{"formula": "Au₅Co₄Ag", "sg": "P4/mmm, tetragonal", "xc": "ML-r2SCAN", "mean sound speed [km/s]": 1.84}
{"formula": "ScZrNa₂Sn₂", "sg": "P3m1, trigonal", "xc": "ML-r2SCAN", "mean sound speed [km/s]": 2.76}
{"formula": "Ba2VOF6", "sg": "Cc", "xc": "ML-r²SCAN+U", "mean sound speed [km/s]": 2.73}
{"formula": "Bi₂MgPb", "sg": "P6₃/mmc, hexagonal", "xc": "ML-r2SCAN", "mean sound speed [km/s]": 1.38}
{"formula": "ZrRuMg4", "sg": "F-43m", "xc": "ML-r2SCAN", "mean sound speed [km/s]": 3.98}
{"formula": "SrNd2Sc2O7", "sg": "P42/mnm", "xc": "ML-r2SCAN", "mean sound speed [km/s]": 4.03}
{"formula": "CaZr9In3P3N5", "sg": "P-3m1", "xc": "ML-r2SCAN", "mean sound speed [km/s]": 3.97}
{"formula": "Sr₂PrCuAg₂", "sg": "P4/mmm, tetragonal", "xc": "ML-r2SCAN", "mean sound speed [km/s]": 1.90}
{"formula": "Ni₃Ag₂Sn₂", "sg": "P6₃/mmc, hexagonal", "xc": "ML-r2SCAN", "mean sound speed [km/s]": 2.22}
{"formula": "Zn₈GaIr₂", "sg": "C2/m, monoclinic", "xc": "ML-r2SCAN", "mean sound speed [km/s]": 2.34}
{"formula": "W3Ni3C", "sg": "Fd-3m", "xc": "ML-r2SCAN", "mean sound speed [km/s]": 3.51}
{"formula": "Sc₂N", "sg": "Pbcn, orthorhombic", "xc": "ML-r2SCAN", "mean sound speed [km/s]": 5.02}